Predictions of a model fitted to DFT for known or invented materials (not calculations):

CrMnRh₂ [P4/mmm]
functional: ML-DFT-r2SCAN
modulus of rigidity (G): 102 GPa

I₆Mg₂Pd [P3̄1m]
functional: ML-DFT-r2SCAN
modulus of rigidity (G): 6.6 GPa

Cu₅Si₃ [I4₁/amd]
functional: ML-DFT-r2SCAN
modulus of rigidity (G): 47.5 GPa

BeS₂Y₄ [Cmcm]
functional: ML-r²SCAN+rVV10
modulus of rigidity (G): 42.5 GPa

In₃Nd₂O₉Y [P6₃cm]
functional: ML-r²SCAN+rVV10
modulus of rigidity (G): 60 GPa

Mg3MoN4 [P-43m]
functional: ML-DFT-r2SCAN
modulus of rigidity (G): 67 GPa

Al₂MgSe₄ [P2]
functional: ML-r²SCAN+rVV10
modulus of rigidity (G): 20.8 GPa

LaY₃ [P4/mmm]
functional: ML-DFT-r2SCAN
modulus of rigidity (G): 21.0 GPa

Sr2TaNb3Si8O28 [P1]
functional: ML-DFT-r2SCAN
modulus of rigidity (G): 51 GPa

Cs2Cd2O3 [P21/c]
functional: ML-DFT-r2SCAN
modulus of rigidity (G): 16.6 GPa

GaSb₃SnZn [C222₁]
functional: ML-r²SCAN+rVV10
modulus of rigidity (G): 29.0 GPa

AgAl₃Sr₃ [C2/m]
functional: ML-DFT-PBEsol
modulus of rigidity (G): 16.5 GPa

AlCsH₈N₄ [P4/n]
functional: ML-r²SCAN+rVV10
modulus of rigidity (G): 10.3 GPa

CaO₅TiV [C2/c]
functional: ML-r²SCAN+U
modulus of rigidity (G): 51 GPa

NaMgSnAl2 [Imm2]
functional: ML-DFT-r2SCAN
modulus of rigidity (G): 22.8 GPa

LaPtSi3 [I4mm]
functional: ML-DFT-r2SCAN
modulus of rigidity (G): 66 GPa